Rough figures, taken from calculations and perturbed at random

We ran approximate HSE06 on an In vacancy beside Mg substituting for In in bixbyite In2O3 and found that its E_B (neutral) is 1.28 eV. When vanadium (V, which isn't a vacancy) on Si's site next to interstitial C in 4H-SiC in P63mc is calculated with approximate HSE06, the Eb for neutral pair from neutral constituents (positive = bound) is 2.26 eV. When one P atom in place of a host Si atom with Ge substituting for Si as its nearest neighbour in β-Si3N4 is calculated with approximate HSE06, the association energy for Ge_Si(0) + P_Si(+1) → Ge_Si–P_Si(+1) is -0.13 eV. We ran approximate HSE06 on substitutional N on the O site directly beside a vacancy left by a missing O atom in monoclinic ZrO2 in P21/c and found that its energy released by the reaction N_O(-1) + v_O(+1) → N_O–v_O(0) is 0.46 eV. When the B_N-Be_B complex in bulk hexagonal BN is calculated with approximate HSE06, the energy lowering upon pairing, B_N(0) + Be_B(-1) → B_N–Be_B(-1) is 0.08 eV. When the nearest-neighbour pair of the La-on-Al substitution and a single Hf atom replacing Al in α-Al2O3 in R-3c is calculated with approximate HSE06, the fixed-charge binding energy (q = +2) is -0.45 eV. We ran approximate HSE06 on B on Al's site next to Ge on Al's site in wurtzite AlN and found that its charge-neutral pair binding energy is -0.16 eV. We ran approximate HSE06 on Be on Ga's site next to Si on Ga's site in wurtzite GaN and found that its binding energy (positive if they attract) (between neutral defects) is 3.36 eV. When a complex of Lu replacing a Hf atom and Sr substituting for Hf in monoclinic HfO2 is calculated with approximate HSE06, the defect-pair binding energy for Lu_Hf(-1) + Sr_Hf(-2) → Lu_Hf–Sr_Hf(-3) is -0.45 eV. We ran approximate HSE06 on C on O's site next to Ga on Si's site in α-quartz SiO2 (remark: C_O–Ga_Si(+3) can rearrange into a lower defect; C_O–Ga_Si(+3) may not be converged; C_O–Ga_Si can rearrange into a lower defect; the host may rearrange around C_O–Ga_Si(+3)) and found that its binding energy associated with C_O(+2) + Ga_Si(+1) → C_O–Ga_Si(+3) is 5.9 eV. When a nearest-neighbor pair of Y at a Hf site and W in place of one Hf atom in HfZrO4 in Pc (an ordered alloy) is calculated with approximate HSE06, the binding energy (positive if they attract) (between neutral defects) is 3.46 eV. We ran approximate HSE06 on the 1NN complex of substitutional P on the Si site with interstitial C in diamond cubic Si in Fd-3m and found that its stabilization energy of the pair in P_Si(+1) + C_i(0) → P_Si–C_i(+1) is 0.65 eV.